Machine-learning estimates, not calculations

HfZrO4 (Pc), Cd on Zr's site next to Ta on Hf's site, an ordered alloy by surrogate HSE06 (remark: shallow levels aren't counted) -> trap level Et − Ev (3−/5−) 5.39 eV